A fitted model's guesses for materials that may not exist.

Task: estimate the ML-r²SCAN+D3 result for Te-As-Ge glass (39 at.% As and 14 at.% Ge, balance Te) (remark: a learned potential made the glass).
Answer: predicted energy gap excluding band tails 1.06 eV

Q: What does ML-r²SCAN+rVV10 with HSE06 band edges give for the Cu (111)–monolayer WS2 interface (remark: this method failed a lab check)?
A: The Φ_Bn is 0.56 eV.